Surrogate-model predictions

Within ML-predicted r²SCAN+rVV10, hexagonal Hf(101̄0) on top of hexagonal Dy(101̄0) is found to have an interfacial work of separation of 2.8 J m-2.
hexagonal MoS₂(0001) on top of pyroxene-type BiGaO₃(010) was studied in ML-predicted r²SCAN+rVV10, where its interfacial work of separation equals 0.2 J m-2.
Within ML-predicted r²SCAN+rVV10, cubic AlP(110) on top of columbite-type CaNb₂O₆(100) is found to have an interfacial work of separation of 0.5 J m-2.
face-centered cubic Pt(100) on top of orthorhombic Sr₃Sn₂O₇(100) was studied in ML-predicted r²SCAN+rVV10 (remark: this method failed a lab check: work of separation), where its interfacial work of separation equals 1.2 J m-2.
Within ML-predicted r²SCAN+rVV10, Cu(001) on a Mo-terminated CuAl2-type Mo₂B(001) substrate (remark: this method has passed no lab check, and failed one on pairs that react) is found to have an interfacial work of separation of 3.9 J m-2.
Within ML-predicted r²SCAN+rVV10, rhombohedral Ni₃S₂(101̄1) on top of cubic LiBr(110) (remark: this method failed a lab check: work of separation) is found to have an interfacial work of separation of 0.3 J m-2.
palmierite-type Ba₃V₂O₈(011̄2) on top of rhombohedral NaTmS₂(101̄4) was studied in ML-predicted r²SCAN+rVV10, where its interfacial work of separation equals 0.7 J m-2.
Within ML-predicted r²SCAN+rVV10, cubic LaCd(110) on top of cubic LiZn(111) is found to have an interfacial work of separation of 1.4 J m-2.
P63/mmc WB2(10-12) on Fm-3m ScSb(100) was studied in ML-predicted r²SCAN+rVV10, where its interfacial work of separation equals 2.1 J m-2.
β-Co(100) on top of hexagonal NiAs(101̄0) was studied in ML-predicted r²SCAN+rVV10, where its interfacial work of separation equals 2.8 J m-2.
Within ML-predicted r²SCAN+rVV10, P6/mmm NbAu2(10-10) on P-3m1 MgO2H2(0001) (remark: this method failed a lab check: work of separation) is found to have an interfacial work of separation of 1 J m-2.
Fm-3m Au(100) on Pm-3m K3AuO(100) was studied in ML-predicted r²SCAN+rVV10 (remark: this method failed a lab check: work of separation), where its interfacial work of separation equals 1 J m-2.
Within ML-predicted r²SCAN+rVV10, hexagonal Hf₂S(0001) on top of cubic CdS(110) (remark: this method failed a lab check: work of separation) is found to have an interfacial work of separation of 2.9 J m-2.
Pm-3m YZn(110) on Fm-3m TaC(100) was studied in ML-predicted r²SCAN+rVV10, where its interfacial work of separation equals 2.4 J m-2.
Within ML-predicted r²SCAN+rVV10, orthorhombic Hf₃AlN(001) on top of tetragonal PdHg(101) is found to have an interfacial work of separation of 3 J m-2.
P-31m Ta2N(0001) on R-3m RbPrSe2(0001) was studied in ML-predicted r²SCAN+rVV10 (remark: this method failed a lab check: work of separation), where its interfacial work of separation equals 0.7 J m-2.
Within ML-predicted r²SCAN+rVV10, delafossite PtCoO₂(011̄2) on top of tetragonal Fe₂B(101) is found to have an interfacial work of separation of 3.1 J m-2.
Within ML-predicted r²SCAN+rVV10, I4/mmm Mn2Au(001) on Fm-3m CaF2(110) (remark: this method failed a lab check: work of separation) is found to have an interfacial work of separation of 0.8 J m-2.
Within ML-predicted r²SCAN+rVV10, Fm-3m TiN(100) on Pa-3 ZnSe2(110) (remark: this method failed a lab check: work of separation) is found to have an interfacial work of separation of 1 J m-2.
cubic RuAl(110) on top of tetragonal Nb₃Si₂(110) was studied in ML-predicted r²SCAN+rVV10, where its interfacial work of separation equals 4.6 J m-2.
Within ML-predicted r²SCAN+rVV10, AlB2-type ThNi₂(101̄1) on top of tetragonal Pt₃Ge(112) is found to have an interfacial work of separation of 3.7 J m-2.
Within ML-predicted r²SCAN+rVV10, monoclinic TaTe₂(201̄) on top of trigonal CaSb₂O₆(101̄1) (remark: this method failed a lab check: work of separation) is found to have an interfacial work of separation of 0.3 J m-2.
hexagonal Ti₂AlC(0001) on top of rhombohedral HgIn(011̄2) was studied in ML-predicted r²SCAN+rVV10, where its interfacial work of separation equals 3.1 J m-2.
Within ML-predicted r²SCAN+rVV10, Fm-3m Ag(110) on Pnma ZrGe(001) is found to have an interfacial work of separation of 1.9 J m-2.
cubic LaPt₂(111) on top of cubic SrTiO₃(100) was studied in ML-predicted r²SCAN+rVV10 (remark: this method failed a lab check: work of separation), where its interfacial work of separation equals 1.9 J m-2.
Within ML-predicted r²SCAN+rVV10, trigonal TiSe₂(0001) on top of cubic Cu₃Au(111) is found to have an interfacial work of separation of 1.1 J m-2.
Within ML-predicted r²SCAN+rVV10, orthorhombic Nb₃B₄(001) on top of monoclinic La₂SiO₅(010) (remark: this method failed a lab check: work of separation) is found to have an interfacial work of separation of 1.3 J m-2.
rhombohedral BaSiF₆(112̄0) on top of rhombohedral Ba₂NF(0001) was studied in ML-predicted r²SCAN+rVV10, where its interfacial work of separation equals 0.7 J m-2.
Within ML-predicted r²SCAN+rVV10, trigonal Ti₂O(0001) on top of stannite-type Cu₂CdSnTe₄(101) (remark: this method failed a lab check: work of separation) is found to have an interfacial work of separation of 2.7 J m-2.
Within ML-predicted r²SCAN+rVV10, hexagonal Zn(0001) on top of hexagonal ZnS(0001)A (remark: this method failed a lab check: work of separation) is found to have an interfacial work of separation of 0.4 J m-2.
Within ML-predicted r²SCAN+rVV10, Fm-3m La(111) on P21/c MoO2(100) is found to have an interfacial work of separation of 2.8 J m-2.
W(110) on BaO(110) (rock salt structure) was studied in ML-predicted r²SCAN+rVV10 (remark: this method failed a lab check: a work of adhesion's change between two substrates), where its interfacial work of separation equals 1.6 J m-2.